Properties predicted by machine learning (not calculations):

crystal & symmetry & case & method & remark & result \\
\hline
O11 P3 Si1 Y1 & No. 167 & - & ML-r²SCAN & - & G 56 GPa \\
Al1 Fe1 O3 & No. 62 & $\mathrm{V_{O}}$ defect & an ML model of the study of a defect (r²SCAN+rVV10, against HSE06's band edges) & further charges may be stable & defect formation energy at mid-gap under the most favorable growth conditions 1.39 eV \\
Mn5 O7 & No. 221 & - & ML-r²SCAN, quasi-harmonic to first order & - & direction-averaged linear expansion coefficient α$_{L}$(300 K) computed with the r2SCAN functional 7.0 ×10⁻⁶ K⁻¹ \\
MgIr$_{2}$/GaN(000$\bar{1}$) interface & - & - & ML-r²SCAN & - & interface energy 1.31 J/m² \\
B2 Na2 O10 Te1 Y2 & No. 14 & - & ML-r²SCAN & - & CBM effective mass 0.76 m_0 \\
amorphous Al76Hf24 oxynitride with 14% N & - & - & ML-r²SCAN with HSE06's shift & a learned potential made the glass; this method failed a lab check & predicted Tauc gap energy E$_{T}$ 4.86 eV \\
BaCuRhP2 & I-4m2 & - & ML-r²SCAN & - & E$_{form}$ -0.82 eV/atom \\
cadmium aluminum sulfide & No. 82 & $\mathrm{V_{Cd}}$ defect & ML-HSE & further charges may be stable & (−1/0) charge transition level above the VBM 1.23 eV \\
Pn$\bar{3}$m Ag$_{2}$O(110)/Pca2$_{1}$ HfO$_{2}$(110) junction & - & - & ML-r²SCAN+rVV10 with HSE06 band edges & - & valence band lineup (Ag$_{2}$O measured from HfO$_{2}$) 1.36 eV \\
iron disilicide & No. 64 & $\mathrm{Al_{Si}}$ defect & ML-r²SCAN with HSE06 band edges & further charges may be stable & (−1/0) charge transition level above the VBM 0.13 eV \\
ML MoSSe (Se side down) contacted by TaN(110) & - & - & ML-r²SCAN+rVV10 & - & W$_{ad}$ (unrelaxed) 1.36 J/m² \\
CaNiZr2N4 & Cmcm & - & ML-HSE & - & predicted electronic band gap 0.07 eV \\
LaPd3Al5 & Pmna & - & ML-r²SCAN & - & ħω_p 3.68 eV \\
Ba1 Cu1 Er2 Mn2 S10 Sc2 & No. 2 & - & ML-r²SCAN+U+rVV10 and HSE06 & - & ε(0) 18.1 \\
Mn2 P2 Sr1(10$\bar{1}$0) surface & No. 164 & from the bulk band edges & ML-r²SCAN & - & IP 4.18 eV \\
scheelite-type yttrium(III) phosphate & - & - & ML-r²SCAN & without LO-TO splitting & top zone-centre optical mode 1028 cm-1 \\
Br6 Na4 Sr1 & No. 63 & - & ML-HSE & - & predicted electronic band gap 5.40 eV \\
BaPtAl & R-3m & - & ML-r²SCAN & - & electron-phonon resistivity at 300 K 33.2 μΩ-cm \\
Pb-Te-S-Sb glass (31 at.% Te, 12 at.% S and 5 at.% Sb, balance Pb) & - & - & ML-r²SCAN & a learned potential made the glass & total dielectric constant (electronic + ionic) 33.7 \\
Te-Ge-S glass (20 at.% Ge and 3 at.% S, balance Te) & - & - & ML-r²SCAN+D3 & a learned potential made the glass & predicted band gap excluding tail states 0.95 eV \\
RaThInP3 & Cmcm & - & ML-r²SCAN & - & hole effective mass m$_{p}$* 0.80 m_0 \\
Cd2 F8 Na1 & No. 12 & - & ML-r²SCAN & - & E$_{form}$ -1.93 eV/atom \\
Au2(Se2O5)(SeO3)2 & C2/c & interstitial H & ML-HSE & further charges may be stable & (0/+1) charge transition level above the VBM 2.15 eV \\
Co1 Fe1 La2 O6 & No. 4 & - & ML-HSE & - & electronic contribution to the dielectric constant 5.68 \\